Learned estimates of DFT results (not calculations)

ML-r2SCAN meta-GGA run on orthorhombic Au4Ni3CoPr8C4 (Fmm2) finished: states at Fermi level with spin-orbit coupling = 0.557 per eV per atom